Machine-learning estimates, not calculations

formula & space group & case & functional & remark & result \\
\hline
β-Ga2O3 & C2/m & Se substituting for O and one Ga atom in an interstitial position on neighbouring sites & surrogate HSE06 & shallow levels aren't counted & +5/+3 thermodynamic level below the CBM 3.47 eV \\
monoclinic HfO2 & - & first-neighbour pair formed by As substituting for O and an interstitial O atom & ML-predicted HSE06 & shallow levels aren't counted & energy of the +1/-1 transition below the conduction band bottom 2.46 eV \\